Properties predicted by machine learning.

Calculations on YPdSbO6 (space group P-31c) (at 300 K) with ML-r2SCAN yield an isotopically pure κ<sub>ph</sub> of 13.8 W/m-K.
Calculations on the ZnCdTe (Zn content 31.25%)/GaAsSb (Sb content 75%) interface, strained to GaSb (001) with ML-HSE06+SOC (remark: this method failed a lab check) yield a barrier height for electrons going from Zn<sub>0.3125</sub>Cd<sub>0.6875</sub>Te to GaAs<sub>0.25</sub>Sb<sub>0.75</sub> of -0.49 eV.
Calculations on monolayer SnSe2 on VS2 with ML-r²SCAN+rVV10 yield an unrelaxed interfacial cleavage energy of 0.26 J/m^2.
With ML-r2SCAN, we obtain for Ti4Cr3FeCoPt3 (space group Pbcm) a Drude plasma energy ħΩ_p of 2.52 eV.
With ML-r2SCAN, we obtain for amorphous Se73La27 oxide (remark: a learned potential made the glass) an estimated gap with tail states of 3.31 eV.
With ML-r2SCAN, we obtain for a (120)-oriented CaCu<sub>3</sub>O<sub>4</sub> surface (space group Cmmm) (from the bulk band edges) an ionization potential (IP) of 4.76 eV.
With ML-r2SCAN, we obtain for a (10-11)-oriented AuScTe<sub>3</sub> surface (space group R-3m) a vacuum work function of 5.25 eV.
With ML-GW (G0W0 from HSE06), we obtain for Ag2HgSiTe3S (space group Cm) an estimated energy gap of 1.11 eV.